Rough figures, taken from calculations and perturbed at random.

The approximate r2SCAN value of the migration barrier (within the (0 0 1) plane) for H$_{i}$ diffusion in wurtzite BeO (q=-1) is 1.50 eV.
Our approximate HSE06 estimate of the migration barrier (along [0 0 1]) for vanadium migration by the interstitial mechanism in Si3N4 (P63/m, β-phase, charge +2, unpaired electrons: 3) is 0.72 eV.
For the migration barrier (in all three dimensions) for Pt migration by the interstitial mechanism in Y2O3 (Ia-3, bixbyite, charge +2), the approximate r2SCAN value is 1.4 eV.
For Ge$_{i}$ diffusion in orthorhombic YF$_3$ (q=+4), the approximate HSE06 migration barrier (along [0 1 0]) is 1.96 eV.
For the migration barrier (in all three dimensions) for Al$_{i}$ diffusion in 3C-SiC (q=+3), the approximate HSE06 value is about 3.24 eV.
Note on Al migration by the vacancy mechanism in SiC (F-43m, 3C, on Si's site, paired with a vacancy of Si, charge -1) (remark: The program warned of excitonic_instability at the lowest form or on the highest hop, so an electronic state may not be the lowest; At the highest saddle the closed shell isn't the lowest electronic state; If the spin changes on the way, to 2 unpaired electrons, the barrier in r2SCAN could be as low as 4.79 eV; If the spin changes on the way, to 2 unpaired electrons, the barrier in HSE06 could be as low as 5.42 eV): migration barrier (in all three dimensions) with approximate HSE06 is 6.44 eV.
With exchange and correlation described by approximate HSE06, the migration barrier (within the (0 0 1) plane) for Zr$_{i}$ diffusion in hexagonal BN (q=+2, unpaired electrons: 2) is 0.44 eV.
Approximate r2SCAN puts the migration barrier (in all three dimensions) for vacancy-mediated vanadium diffusion on the niobium sublattice in bcc Nb at about 1.04 eV.
We consider Ag$_{i}$ diffusion in zinc-blende BN (q=0, unpaired electrons: 1), for which the approximate HSE06 migration barrier (in all three dimensions) is 3.10 eV.
